Predictions of a model fitted to DFT for known or invented materials

crystal, functional, remark, W_sep [J/m²]
cubic potassium magnesium fluoride (100)/tetragonal InGaAs2(112) [zincblende (110)] interface, ML-r2SCAN+rVV10, this method failed a lab check, 0.32
β-W(100)/cubic tantalum carbide (100) interface, ML-r2SCAN+rVV10, this method failed a lab check, 3.89
rhombohedral manganese titanate (01-12)/monoclinic Bi2Se3O10(11-1) interface, ML-r2SCAN+rVV10, this method failed a lab check, 0.92
cubic potassium oxide (111)/L12 HfIr3(111) interface, ML-r2SCAN+rVV10, this method failed a lab check, 0.64
cubic rubidium calcium fluoride (110)/cubic indium oxide (100) interface, ML-r2SCAN+rVV10, this method failed a lab check, 1.33
"orthorhombic BaCu2Se2(001)/tetragonal germanium dioxide (110) interface, coincidence cell 2", ML-r2SCAN+rVV10, this method failed a lab check, 1.09
L-Mg2NF(001)/trigonal hafnium disulfide (0001) interface, ML-r2SCAN+rVV10, this method failed a lab check, 0.47
I4/mcm Hf2Si(001) on Fm-3m LuS(100), ML-r2SCAN+rVV10, this method failed a lab check, 2.27
tetragonal Pd4Se(001)/monoclinic niobium ditelluride (20-1) interface, ML-r2SCAN+rVV10, this method failed a lab check, 1.84
hexagonal cadmium sulfide (11-20)/rhombohedral SmSI(0001) interface, ML-r2SCAN+rVV10, this method failed a lab check, 0.19
hexagonal Nb3Te4(10-10)/cubic barium stannate (100) interface, ML-r2SCAN+rVV10, this method failed a lab check, 1.60
cubic cobalt disilicide (111)/perovskite neodymium scandate (101) interface, ML-r2SCAN+rVV10, this method failed a lab check, 1.75
Pnma YScO3(100) on F-43m InP(110), ML-r2SCAN+rVV10, this method failed a lab check, 1.04
rhombohedral CaSnF6(01-12)/orthorhombic tungsten trioxide (100) interface, ML-r2SCAN+rVV10, this method failed a lab check, 0.39
hexagonal titanium(0001)/rhombohedral RbTbS2(10-14) interface, ML-r2SCAN+rVV10, this method failed a lab check, 1.37
titanium disilicide (001) (Cmcm)/tetragonal copper gallium sulfide (110) interface, ML-r2SCAN+rVV10, this method failed a lab check, 1.12
"spinel magnesium indium sulfide (100)/tetragonal InGaSb2(100) [zincblende (110)] interface, coincidence cell 2", ML-r2SCAN+rVV10, this method failed a lab check, 0.70
Fm-3m PbF2(110) on Pnma MoO3(100), ML-r2SCAN+rVV10, this method failed a lab check, 0.20
orthorhombic copper monotelluride (001)/tetragonal magnesium silicon arsenide (001) interface, ML-r2SCAN+rVV10, this method failed a lab check, 0.30
trigonal tellurium(10-10)/cubic lead selenide (100) interface, ML-r2SCAN+rVV10, this method failed a lab check, 0.36
orthorhombic calcium bromide (010)/tetragonal tin dioxide (110) interface, ML-r2SCAN+rVV10, this method failed a lab check, 0.91
hexagonal CaAgP(10-10)/monoclinic indium germanate (110) interface, ML-r2SCAN+rVV10, this method failed a lab check, 1.68
orthorhombic OsAs2(010)/cuprite cuprous oxide (111) interface, ML-r2SCAN+rVV10, this method failed a lab check, 1.62
Pa-3 CoS2(100) on Pnma CoB(210), ML-r2SCAN+rVV10, this method failed a lab check, 1.85